Estimated by a model fitted to DFT

[ML-r2SCAN+rVV10] P6322 BaAl2O4 (0001)/P63mc BeO (0001)B junction: work of separation = 2.4 J/m²
[ML-r2SCAN+rVV10] C2/c BiO2 (100)/I4/mmm BaO2 (001) junction: work of separation = 0.6 J/m²